Surrogate-model predictions

- NiS(11$\bar{2}$0) deposited on CrB(021): ML-r²SCAN+rVV10 interfacial work of separation 3.9 J m⁻²
- I4/mcm Ir3Si(101) on Im-3m W(100): ML-r²SCAN+rVV10 interfacial work of separation 5.7 J m⁻²
- TmIn$_{3}$(110) deposited on Ge(110): ML-r²SCAN+rVV10 (remark: this method failed a lab check: work of separation) interfacial work of separation 1.9 J m⁻²
- Pt(001)–ε-TaN-structured TaN(11$\bar{2}$0) interface: ML-r²SCAN+rVV10 (remark: this method has passed no lab check, and failed one on pairs that react) interfacial work of separation 2.5 J m⁻²